Estimates, from a fitted model

Property summary for V2Pd: ML-estimated bulk modulus K, 210 GPa.
Properties of YRhO3 (Pnma)
ML-estimated Hill shear modulus: 89 GPa
RT ML-estimated band gap of Rb0.97K0.03ErTe2 (R-3m): 2.61 eV
The ML-estimated heat conductivity of nickel metasilicate (NiSiO3) is 12 W/(m K).
At 300 K, MnTeO4 (P21/c) has an ML-estimated E_g of 2.64 eV.
Te2MgH2O8 is described by an ML-estimated rigidity of 42.9 GPa.
In addition, the ML-estimated highest Γ-point phonon frequency of GdRh3(BO3)4 is 1288 wavenumbers.
In what follows, the ML-estimated average volume per atom of Sb2Te2O is taken as 25.6 Å³.